Estimates, from a fitted model

For each compound: ML-estimated Debye characteristic temperature [K]; ML-estimated volume per atom V₀ [Å³ per atom]
Ta$_{0.2}$Mo$_{0.8}$B$_2$ (tantalum molybdenum boride) 709 8.66
MgCoO3 586 9.54
YSc$_4$Ag intermetallic 273 24.3
Ba$_{0.86}$Ca$_{0.14}$Mn$_2$Bi$_2$ intermetallic [I4/mmm] 165 29.5
ZrBr3.02B0.08 151 30.7
Rb2Pd3S4 165 24.4
VFeNi$_2$ intermetallic 473 11.54
GeIn$_4$Te$_7$ 160 34.0
Li$_{0.97}$Yb$_{0.03}$ intermetallic 282 22.4
Pr$_{0.98}$Sb$_{0.7938}$Pb$_{0.0162}$Si$_{1.21}$ 299 24.5
Au0.53Pd0.47Te2 184 25.9
SrSnSb (strontium tin antimonide) 194 32.9
Ba$_3$Eu$_2$In$_7$Au$_{12}$ intermetallic 152 23.3
Eu$_3$Pt$_4$Sn$_4$ intermetallic 190 22.7
PdSb$_3$Sr [I4mm] 202 26.2
NiTiTa 323 15.16
sodium tetrasilicate 692 10.73
Mg$_2$Os$_2$S$_7$ (magnesium osmium sulfide) 326 17.89
Sr$_5$Te$_3$ (strontium telluride) 193 36.7
BaCo$_2$Y$_9$ intermetallic 209 30.0
TaNi$_2$Sn intermetallic 216 14.46
Au$_{0.4}$Pd$_{0.6}$Te$_2$ (gold palladium telluride) 187 25.4
HfVP (hafnium vanadium phosphide) 436 15.03
CMo₂NdSi₂ 417 15.84
LaCu$_{0.4}$O$_{0.08}$Te$_{1.92}$ 212 29.4
CaCo$_5$As$_3$ (calcium cobalt arsenide) [Cmcm] 367 14.11
Ta$_2$V$_2$Si$_3$ (tantalum vanadium silicide) 483 14.29
K2C4O9 [P-3c1] 336 13.26
CaNiS$_3$ (calcium nickel sulfide) 346 18.69
DyGe2In 235 21.4
Fe0.94Co0.06P2 740 12.81
LaCe2Zn7SnIr3 237 18.89